Estimates from a network trained on simulations for materials that may not exist (not simulated directly):

S6SnTi2 (space group #12); ML-r²SCAN+rVV10; second-order elastic constant C13 20 GPa
CoRuScY (space group #164); ML-DFT-r2SCAN; second-order elastic constant C13 62 GPa